Surrogate-model predictions

hexagonal TaB2 (0001)/tetragonal CuInTe2 (103) interface | ML-predicted r2SCAN+rVV10 (remark: this method failed a lab check: work of separation) | work of separation: 2.85 J m⁻²
V(110) on PdCoO2(01−12) (delafossite structure) | ML-predicted r2SCAN+rVV10 (remark: this method has passed no lab check, and failed one on pairs that react) | work of separation: 4.25 J m⁻²
rhombohedral Y2C (0001)/hexagonal Tc (0001) interface | ML-predicted r2SCAN+rVV10 | work of separation: 3.37 J m⁻²
In(101) on C(110) (diamond structure) | ML-predicted r2SCAN+rVV10 (remark: this method failed its lab check) | work of separation: 2.24 J m⁻²